Machine-learning estimates, not calculations

zinc-blende SiGe [F-43m], P on the Ge sublattice immediately neighbouring Ge at an interstitial site, an ordered alloy / ML-predicted HSE06 / binding energy for P_Ge(+1) + Ge_i(0) → P_Ge–Ge_i(+1): 0.54 eV
wurtzite GaN, V_Ga defect as a nearest neighbour of an interstitial Be atom / ML-estimated HSE06 / reaction energy gain for v_Ga(-3) + Be_i(+2) → v_Ga–Be_i(-1): 5.42 eV
rutile (TiO2), Fe at a site normally held by Ti and Co at an interstitial site on neighbouring sites / ML-HSE06 / binding energy of the complex formed via Fe_Ti(-1) + Co_i(+2) → Fe_Ti–Co_i(+1): 0.43 eV
m-HfO2, nearest-neighbour configuration of a single Sr atom replacing Hf and Ba substituting for Hf / ML-predicted HSE06 / binding energy (Fermi level at mid-gap): -0.38 eV
crystalline InGaZnO4, with Ga and Zn ordered in rows, first-neighbour pair formed by Nb at a site normally held by In and the Hf-on-Zn substitution / estimated HSE06 / charge-neutral pair binding energy: -0.84 eV
3C-SiC, substitutional Be on the Si site in the first coordination shell of one As atom in place of a host C atom / ML-estimated HSE06 / binding energy of the +1 complex: 1.38 eV
beta-Ga2O3, C_Ga-Ti_Ga complex / estimated HSE06 / binding energy (positive if they attract) (Fermi level at the conduction band's bottom): 0.31 eV
diamond-cubic Ge, Sb on the Ge site beside B at a Ge site / ML-HSE06 / charge-conserving binding energy for B_Ge(-1) + Sb_Ge(+1) → B_Ge–Sb_Ge(0): 0.34 eV
α-Al2O3, S substituting for O directly beside substitutional Sr on the Al site / estimated HSE06 / binding energy (positive if they attract) (S_O(+1) + Sr_Al(-1) → S_O–Sr_Al(0)): 1.23 eV
zinc-blende GaAs, single Mo atom replacing Ga and a single Se atom replacing As on neighbouring sites / ML-predicted HSE06 / binding energy associated with Mo_Ga(+1) + Se_As(+1) → Mo_Ga–Se_As(+2): -0.14 eV
zinc-blende GaP, Se_P substitution next to an extra, interstitial F atom / ML-estimated HSE06 / E_B (neutral): 2.51 eV
quartz (SiO2) [P3221], one Fe atom in an interstitial position and one F atom in place of a host O atom side by side / ML-estimated HSE06 / pair binding energy at total charge +1: 1.12 eV
rutile SnO2, nearest-neighbour configuration of Ta at a site normally held by Sn and one Ca atom in place of a host Sn atom / surrogate HSE06 / neutral-state association energy: 2.95 eV
β-Si3N4 [P63/m], nearest-neighbour configuration of Ge on the Si sublattice and K occupying one Si site / ML-HSE06 / binding energy of the -3 complex: 0.01 eV
CuAu-type InGaAs2, substitutional Hf on the In site and the P_In substitutional defect on neighbouring sites, an ordered alloy / surrogate HSE06 / neutral complex dissociation energy: 0.23 eV
bixbyite In2O3, nearest-neighbor pair of a Mg_In substitution and Ba in place of one In atom / estimated HSE06 / defect-pair binding energy for Ba_In(0) + Mg_In(-1) → Ba_In–Mg_In(-1): 0.58 eV
hafnon, HfSiO4, silicon atom occupying a hafnium site beside a molybdenum atom occupying a silicon site / surrogate HSE06 / binding energy of the pair in charge state -1: 1.31 eV
wurtzite ZnO, Cd_Zn-Cu_i complex / surrogate HSE06 / energy gain upon Cd_Zn(0) + Cu_i(+2) → Cd_Zn–Cu_i(+2): 0.16 eV
diamond cubic Si [Fd-3m], Si_i interstitial beside a N interstitial / estimated HSE06 / Fermi-level-dependent binding energy at the conduction band's bottom: 2.75 eV
bulk 2H-MoS2, 1NN complex of the Mn-on-Mo substitution with one Fe atom in place of a host Mo atom / ML-HSE06 / reaction energy gain for Fe_Mo(0) + Mn_Mo(-1) → Fe_Mo–Mn_Mo(-1): -0.05 eV
litharge-type SnO, Mg_Sn substitution beside an Al atom occupying a Sn site / ML-estimated HSE06 / Fermi-level-dependent binding energy at mid-gap: 0.28 eV
A-type La2O3, complex formed by a Sr atom occupying a La lattice site and an interstitial vanadium atom / ML-HSE06 / association energy for neutral pair from neutral constituents (positive means attraction): 3.97 eV
zinc-blende InP, interstitial Cr next to interstitial Fe / surrogate HSE06 / complex binding energy, Cr_i(+1) + Fe_i(+1) → Cr_i–Fe_i(+2): 0.18 eV
monoclinic ZrO2, nearest-neighbor pair of Nb replacing a Zr atom and a Na_Zr substitution / ML-estimated HSE06 / pair binding energy (Na_Zr(-1) + Nb_Zr(+1) → Na_Zr–Nb_Zr(0)): 0.38 eV